Estimates, from a fitted model

ML-estimated fundamental gap [eV]:
Sn0.7Ge0.3Se: 0.92
AgGaSiS4: 3.44
Ho3Ge2BrO8 (Pnma, No. 62): 4.88
ScKTe2: 1.67
Fe2Ru2O7: 0.78
Hf0.2Zr1.8Se0.98O3.02 (P-3m1, No. 164): 2.75
TlAs3PbTe6: 0.48
GdCoO3: 1.27
KSrBr3 (Pna21, No. 33): 6.13
ZnCr1.4Fe0.6O4: 1.96
Ca3Ga2N4: 2.90
Rb2Te2(BrF)3: 2.37
Ba6Al4Sb14O33 (P-1, No. 2): 3.29
BaAg1.98Cu0.02SnSe4: 1.40
Li2SnSb2P4S14: 2.27
LuTlS2: 1.94
AgAlGeO4: 3.80
RbNaWO4: 5.28
NaCuGa2S4: 2.63
Mn2PdS2I2: 1.75
GdNb0.9Ta0.1O4: 4.91
K1.6Rb0.4HgSnTe4: 1.13
F6K2Se: 4.83
EuGd0.4Tb1.6O4: 2.35
KSc0.9Fe0.1O2: 3.59
CsAgZnO2: 2.73
Sn0.3Te0.28Pb0.72S0.7: 0.48
C2H5P3N4OMg4: 4.08
Cu1.25Ag0.75NiSnSe4: 0.92
KSrP0.96Ge0.04Se4: 2.62
HfSeO (P4/nmm): 2.22
La2Tl4P5H4O18: 4.72